Task: estimate the ML-r2SCAN result for a crystalline Zr$_{3}$OsN$_{4}$/amorphous HfO$_{2}$ gate stack, with 4.5 O/nm² at the interface (remark: a learned potential made the glass).
Answer: work of separation with slabs frozen at the interface geometry 4.88 J m-2

Q: What does ML-r2SCAN give for a crystalline W$_{3}$Ti/amorphous Al$_{2}$O$_{3}$ gate stack (remark: a learned potential made the glass)?
A: The work of separation with slabs frozen at the interface geometry is 3.02 J m-2.

Q: What does ML-r2SCAN give for a crystalline TaCdN$_{2}$/amorphous ZrO$_{2}$ gate stack (remark: a learned potential made the glass)?
A: The work of separation with slabs frozen at the interface geometry is 1.62 J m-2.

Q: What does ML-r2SCAN give for a GaSi/amorphous HfO$_{2}$ gate stack (remark: a learned potential made the glass)?
A: The work of separation with slabs frozen at the interface geometry is 1.52 J m-2.

Task: estimate the ML-r2SCAN result for a crystalline TaPb/amorphous Al$_{2}$O$_{3}$ gate stack, with 4.5 O/nm² at the interface (remark: a learned potential made the glass).
Answer: work of separation with slabs frozen at the interface geometry 1.72 J m-2

Q: What does ML-r2SCAN give for Mo3Ti on amorphous SiO2 (remark: a learned potential made the glass)?
A: The work of separation with slabs frozen at the interface geometry is 2.23 J m-2.

Q: What does ML-r2SCAN give for a Cu$_{3}$Hf/amorphous SiO$_{2}$ gate stack (remark: a learned potential made the glass)?
A: The work of separation with slabs frozen at the interface geometry is 0.96 J m-2.

Task: estimate the ML-r2SCAN result for a Cu$_{3}$N/amorphous Al$_{2}$O$_{3}$ gate stack (remark: a learned potential made the glass).
Answer: work of separation with slabs frozen at the interface geometry 1.16 J m-2

Task: estimate the ML-r2SCAN result for a Mn$_{3}$Pd/amorphous HfSiO$_{4}$ gate stack, with 7 O/nm² at the interface (remark: a learned potential made the glass).
Answer: work of separation with slabs frozen at the interface geometry 1.43 J m-2

Q: What does ML-r2SCAN give for an Ag$_{3}$Sb/amorphous SiO$_{2}$ gate stack (remark: a learned potential made the glass)?
A: The work of separation with slabs frozen at the interface geometry is 0.04 J m-2.

Task: estimate the ML-r2SCAN result for a crystalline Hf$_{3}$RuN$_{4}$/amorphous HfSiO$_{4}$ gate stack (remark: a learned potential made the glass).
Answer: work of separation with slabs frozen at the interface geometry 1.03 J m-2

Q: What does ML-r2SCAN give for a Lu$_{3}$Ir/amorphous HfO$_{2}$ gate stack (remark: a learned potential made the glass)?
A: The work of separation with slabs frozen at the interface geometry is 3.57 J m-2.

Q: What does ML-r2SCAN give for a NiTl/amorphous ZrO$_{2}$ gate stack (remark: a learned potential made the glass)?
A: The work of separation with slabs frozen at the interface geometry is 0.31 J m-2.

Task: estimate the ML-r2SCAN result for MnRu on amorphous ZrO2 with 7 O/nm² between them (remark: a learned potential made the glass).
Answer: work of separation with slabs frozen at the interface geometry 2.39 J m-2

Q: What does ML-r2SCAN give for a MoNi/amorphous SiO$_{2}$ gate stack (remark: a learned potential made the glass)?
A: The work of separation with slabs frozen at the interface geometry is 1.00 J m-2.

Task: estimate the ML-r2SCAN result for a crystalline CdCr/amorphous ZrO$_{2}$ gate stack (remark: a learned potential made the glass).
Answer: work of separation with slabs frozen at the interface geometry 1.46 J m-2

Task: estimate the ML-r2SCAN result for crystalline IrMo on amorphous SiO2 (remark: a learned potential made the glass).
Answer: work of separation with slabs frozen at the interface geometry 1.49 J m-2

Task: estimate the ML-r2SCAN result for a crystalline AuNb/amorphous HfSiO$_{4}$ gate stack (remark: a learned potential made the glass).
Answer: work of separation with slabs frozen at the interface geometry 1.69 J m-2

Task: estimate the ML-r2SCAN result for a crystalline Nb$_{3}$WC$_{4}$/amorphous Al$_{2}$O$_{3}$ gate stack, with 4.5 O/nm² at the interface (remark: a learned potential made the glass).
Answer: work of separation with slabs frozen at the interface geometry 2.15 J m-2

Task: estimate the ML-r2SCAN result for a CoTi/amorphous HfO$_{2}$ gate stack (remark: a learned potential made the glass).
Answer: work of separation with slabs frozen at the interface geometry 3.41 J m-2

Task: estimate the ML-r2SCAN result for a crystalline Ti$_{3}$ZrN$_{4}$/amorphous ZrO$_{2}$ gate stack, with 2 O/nm² at the interface (remark: a learned potential made the glass).
Answer: work of separation with slabs frozen at the interface geometry 3.68 J m-2

Q: What does ML-r2SCAN give for a Cr$_{3}$Ru/amorphous HfSiO$_{4}$ gate stack (remark: a learned potential made the glass)?
A: The work of separation with slabs frozen at the interface geometry is 1.66 J m-2.

Q: What does ML-r2SCAN give for a Ga$_{3}$Ni/amorphous ZrO$_{2}$ gate stack (remark: a learned potential made the glass)?
A: The work of separation with slabs frozen at the interface geometry is 0.73 J m-2.

Task: estimate the ML-r2SCAN result for a HfLa/amorphous Al$_{2}$O$_{3}$ gate stack, with 4.5 O/nm² at the interface (remark: a learned potential made the glass).
Answer: work of separation with slabs frozen at the interface geometry 2.93 J m-2